Estimated by a model fitted to DFT

surrogate HSE06 predicts that interstitial Co next to interstitial Cu in wurtzite ZnO in P63mc has an E_bind ((Co(i)–Cu(i))••• formed from Co(i)•• + Cu(i)•, energy cost of separating the pair) of -0.75 eV.
ML-HSE06 predicts that tantalum replacing zirconium complexed with titanium replacing zirconium in monoclinic ZrO2 in P2_1/c, No. 14 has an E_bind ((Ta(Zr)–Ti(Zr))′′ formed from Ta(Zr)× + Ti(Zr)′′, energy cost of separating the pair) of 0.06 eV.
estimated HSE06 predicts that calcium replacing indium complexed with a nitrogen interstitial defect in bixbyite In2O3 in Ia-3, No. 206 has an E_bind ((Ca(In)–N(i))• formed from Ca(In)′ + N(i)••, energy cost of separating the pair) of 1.41 eV.
estimated HSE06 predicts that Cl on O's site next to Cl on O's site in Cu2O in Pn-3m has an E_bind (neutral defects, energy cost of separating the pair) of 0.67 eV.
surrogate HSE06 gives a substitutional phosphorus atom complexed with a sodium interstitial defect in cubic diamond (C) an E_bind ((P(C)–Na(i))× formed from P(C)× + Na(i)• + e⁻, energy cost of separating the pair) of 1.39 eV.
estimated HSE06 gives aluminum replacing silicon complexed with gold replacing carbon in 4H-SiC in P6_3mc, No. 186 an E_bind ((Al(Si)–Au(C))• formed from Al(Si)′ + Au(C)••, energy cost of separating the pair) of 1.64 eV.
surrogate HSE06 gives iron replacing gallium complexed with phosphorus replacing gallium in InGaZnO4 in P2/m, No. 10 (modeled as an ordered alloy) an E_bind (neutral defects, energy cost of separating the pair) of 1.04 eV.
surrogate HSE06 gives phosphorus replacing aluminum complexed with zirconium replacing aluminum in AlN an E_bind ((P(Al)–Zr(Al))′′ formed from P(Al)′′ + Zr(Al)×, energy cost of separating the pair) of 1.55 eV.
ML-HSE06 predicts that C on Hf's site next to La on Hf's site in HfZrO4 in Pc (an ordered alloy) has an E_bind ((C(Hf)–La(Hf))′′′′′ formed from C(Hf)′′′′ + La(Hf)′, energy cost of separating the pair) of 0.17 eV.
ML-predicted HSE06 gives yttrium replacing tin complexed with a cobalt interstitial defect in alpha-SnO in P4/nmm, No. 129 an E_bind (neutral defects, energy cost of separating the pair) of -0.15 eV.
estimated HSE06 predicts that lithium replacing boron complexed with a fluorine interstitial defect in h-BN has an E_bind ((Li(B)–F(i))× formed from Li(B)× + F(i)×, energy cost of separating the pair) of 3.13 eV.
surrogate HSE06 predicts that aluminum replacing zinc complexed with silicon replacing sulfur in zinc-blende ZnS has an E_bind ((Al(Zn)–Si(S))• formed from Al(Zn)• + Si(S)×, energy cost of separating the pair) of 0.19 eV.